At the ML-r²SCAN level, Ca2Ag2IrO6 [C2/m] shows a hydrostatic bulk modulus of 61 GPa.